Y₄RuPt in C2/c, monoclinic, Y_Ru + Ru_Y antisite pair, charge: 0 by ML-r2SCAN -> E_f (close antisite pair) 2.8 eV
Ta₉Si₄Ge₂ in P2/m, monoclinic, Ge_Ta + Ta_Ge antisite pair, charge: 0 by ML-r2SCAN -> E_f (close antisite pair) 3.3 eV
Fe₄AgAl₃ in Pmmm, orthorhombic, Al_Ag + Ag_Al antisite pair, charge: 0 by ML-r2SCAN -> E_f (close antisite pair) -0.1 eV
Al5O6(LaO3) in Cmc21, Al and La on each other's sites, charge: 0 by ML-r2SCAN -> E_f (close antisite pair) 4.6 eV
Mn₆SiTe₂ in P-62m, hexagonal, Si_Te + Te_Si antisite pair, charge: 0 by ML-r2SCAN -> E_f (close antisite pair) 0.8 eV
Mn₂RhS₄ in Imma, orthorhombic, S_Rh + Rh_S antisite pair, charge: 0 by ML-r2SCAN+rVV10 -> E_f (close antisite pair) 3.3 eV
Zr3Rh2Ga9 in Immm, Ga and Rh on each other's sites, charge: 0 by ML-r2SCAN -> E_f (close antisite pair) 1.0 eV
Ru₃In₇ in Im-3m, cubic, In_Ru + Ru_In antisite pair, charge: 0 by ML-r2SCAN -> E_f (close antisite pair) 2.2 eV
Sr₃LaAg₂O₈ in Amm2, orthorhombic, La_Sr + Sr_La antisite pair, charge: 0 by ML-r2SCAN -> E_f (close antisite pair) -0.2 eV
D022 TaGa₃, Ga_Ta + Ta_Ga antisite pair, charge: 0 by ML-r2SCAN -> E_f (close antisite pair) 3.2 eV
ScNi₃ in I4/mmm, tetragonal, Ni_Sc + Sc_Ni antisite pair, charge: 0 by ML-r2SCAN -> E_f (close antisite pair) 1.8 eV
Ir₃GaC in Pm-3m, cubic, Ir_Ga + Ga_Ir antisite pair, charge: 0 by ML-r2SCAN -> E_f (close antisite pair) 2.4 eV
Zn4Ge2O9 in P21/c, Zn and Ge on each other's sites, charge: 0 by ML-r2SCAN -> E_f (close antisite pair) 1.5 eV
La₃Co₃Bi in P2₁/m, monoclinic, Bi_La + La_Bi antisite pair, charge: 0 by ML-r2SCAN -> E_f (close antisite pair) 2.5 eV
LaY₂Zn₄Si₄ in Immm, orthorhombic, Zn_Si + Si_Zn antisite pair, charge: 0 by ML-r2SCAN -> E_f (close antisite pair) 0.4 eV
NaAsP₂O₇ in P1, triclinic, As_P + P_As antisite pair, charge: 0 by ML-r2SCAN+U -> E_f (close antisite pair) 1.6 eV